Surrogate-model predictions

formula & case & theory & complex binding energy with E_F at mid-gap [eV] \\
\hline
monoclinic ZrO2 & Hf-on-Zr substitution as a nearest neighbour of a single Cl interstitial & ML-HSE06 & 0.03 \\